CsTi9C6Se6 in P-31m, (0001) surface; ML-r²SCAN; adsorption energy of NH3 by r2SCAN -0.56 eV
rhombohedral Ba<sub>6</sub>Cu<sub>3</sub>Ge<sub>3</sub>C (0001) surface in R3m, #160; an ML model of the study of adsorption in HSE06 (starting from r2SCAN's structures); adsorption energy of H by HSE06 -0.60 eV
tetragonal V<sub>2</sub>Pd<sub>9</sub>Ag (001) surface in P4/mmm, #123; ML-RPBE; adsorption energy of S by RPBE -1.39 eV
triclinic Be<sub>3</sub>Al<sub>3</sub>Te<sub>2</sub>P<sub>3</sub>S (-211) surface in P-1, #2; ML-RPBE; adsorption energy of H by RPBE 0.51 eV